Machine-learning estimates, not calculations

P63/mmc Pt2Si3(10-10) on P4/mmm TiAl(001) by estimated r2SCAN+rVV10 -> work of separation 4.02 J/m²
Y4C5(010) on a Cu3Au(110) substrate by estimated r2SCAN+rVV10 -> work of separation 2.47 J/m²
Mo(111) on an Y2BiO2(101) substrate by estimated r2SCAN+rVV10 -> work of separation 2.1 J/m²
CuS2(110) on an Al(110) substrate by estimated r2SCAN+rVV10 -> work of separation 2.6 J/m²